According to ML-r2SCAN with HSE06 band edges, HfSn on a 4H-SiC(000-1) substrate (remark: this method failed a lab check) has an electron barrier of 1.21 eV.

According to ML-r2SCAN+rVV10, melt-quenched amorphous SiLaYON (22.4 at.% Si, 10.6 at.% La, 4.9 at.% Y, 50.3 at.% O and 11.8 at.% N) (remark: a learned potential made the glass) has a formation energy of -2.97 eV/atom.

At the ML-r2SCAN with HSE06 band edges level, palladium diantimonide on a H-terminated diamond(100) substrate (remark: this method failed a lab check) shows an electron barrier of 4.91 eV.

At the ML-r2SCAN+rVV10 level, melt-quenched amorphous lithium germanium silicon scandium oxide (Ge/(Li+Ge+Si+Sc) = 0.31, Si/(Li+Ge+Si+Sc) = 0.08, Sc/(Li+Ge+Si+Sc) = 0.03) (remark: a learned potential made the glass) shows a density of 3.39 g/cm³.